Calculated results with some random noise added

Crystal, Symmetry, System, Theory, Remark, Result
w-AlN, -, B_Al–v_Al pair, approximate HSE06, B_Al–v_Al can rearrange into a lower defect, Ec − ε(−2/−3) 2.55 eV
hexagonal La2O3, P-3m1, F on O's site next to a vacancy of La, approximate HSE06, F_O–v_La can rearrange into a lower defect, Ec − ε(−3/−4) -0.27 eV
cubic AsGa, -, Mg_Ga–v_As pair, approximate HSE06, -, Ec − ε(−1/−2) 0.31 eV
B1 MgO, -, N_O–H_i pair, approximate HSE06, N_O–H_i(+4) may not be converged, Ec − ε(+4/+1) 6.38 eV
monoclinic O2Zr, P21/c, Si_Zr–Ta_Zr pair, approximate HSE06, -, Ec − ε(+2/+1) 4.95 eV
m-HfO2, -, C_O–Cu_i pair, approximate HSE06, C_O–Cu_i(+5) may not be converged; the host may rearrange around C_O–Cu_i(+4); a level of C_O–Cu_i may be missing, Ec − ε(+5/+4) 3.26 eV
β-Si3N4, P63/m, C on Si's site next to a vacancy of Si, approximate HSE06, the host may rearrange around C_Si–v_Si(-2); C_Si–v_Si(-4) may not be converged; C_Si–v_Si can rearrange into a lower defect, Ec − ε(−2/−4) 2.25 eV
α-GaN, -, Zn_Ga–v_Ga pair, approximate HSE06, Zn_Ga–v_Ga can rearrange into a lower defect, Ec − ε(−1/−2) 1 eV